Estimates, from a fitted model

Columns: ML-estimated band-gap energy [eV]; ML-estimated linear thermal expansion coefficient [10⁻⁶/K]
In0.75Ga0.25Sb: 0.25, 6.0
KAg2TlO3: 1.7, 17.8
Hg2AgInSe4: 0.43, 4.0
In3AlSeO9 (space group P6_3): 3.7, 8.7
LaNa2NO5: 4.2, 24.4
As0.39P0.61: 0.21, 10.6
EuCuSe0.2S0.8F: 2.1, 16.2
GeO: 2.0, 15.5
Ba(GdS2)2 (space group I-42d): 2.9, 12.8
ZnCrRuO4: 1.5, 6.1
Li2DyO3: 5.2, 14.6
Cu2ZnGeS0.94Se3.06: 1.6, 10.1
CsSn5BiO12: 3.3, 7.6
Y4C3: 1.0, 8.7
CP2.1As0.9N2Cl13: 3.8, 32.2
CdSiAg2TeO3: 1.9, 10.4